ML estimates for possibly hypothetical materials

When the (0001) surface plane of Cd7Dy2 in P-3m1 is calculated with ML-r2SCAN, the surface energy per unit area is 0.7 J/m2.
When non-crystalline Sc29.6Te9.4O56.7N4.3 is calculated with ML-r2SCAN (remark: a learned potential made the glass), the ΔE_form is -2.8 eV per atom.
When VTe2/monolayer arsenene is calculated with ML-r2SCAN+rVV10, the energy per unit area to separate the interface into unrelaxed slabs is 0.3 J/m2.
We ran ML-r2SCAN on a-SiO2/(Ra,Ag)Ox/a-HfO2 (Ra:Ag = 75:25 in the interlayer) (remark: a learned potential made the glass; this method failed a lab check; the HfO2 is largely crystalline) and found that its change in threshold voltage is -1.28 V.